Surrogate-model predictions

Calculations on Pm-3m TmAu(110) on P-3m1 Sc2C(0001) with estimated r2SCAN+rVV10 yield an interfacial work of separation of 2.3 J/m².
With estimated r2SCAN+rVV10, we obtain for TiH₂(101) [I4/mmm]/MgSiN₂(100) [Pna2₁] (remark: this method failed a lab check: work of separation) an interfacial work of separation of 1.6 J/m².
With estimated r2SCAN+rVV10, we obtain for Pm-3m Ti3InN(110) on Fm-3m Ag(110) an interfacial work of separation of 3.7 J/m².
Calculations on Pm-3m YAg(110) on I4/mmm TiGa3(001) with estimated r2SCAN+rVV10 yield an interfacial work of separation of 2.5 J/m².
Calculations on TaN(10-10) [P-6m2]/CsPbBr₃(110) [Pm-3m] with estimated r2SCAN+rVV10 (remark: this method failed a lab check: work of separation) yield an interfacial work of separation of 0.4 J/m².
With estimated r2SCAN+rVV10, we obtain for Yb(110) [Fm-3m]/NbC(100) [Fm-3m] an interfacial work of separation of 1.7 J/m².
Calculations on YGa₂(10-11) [P6/mmm]/MoN(10-11) [P6₃mc] with estimated r2SCAN+rVV10 yield an interfacial work of separation of 3.1 J/m².
Calculations on Re(0001) on B-ended ReB2(0001) (rhenium diboride structure) with estimated r2SCAN+rVV10 (remark: this method has passed no lab check, and failed one on pairs that react) yield an interfacial work of separation of 4.9 J/m².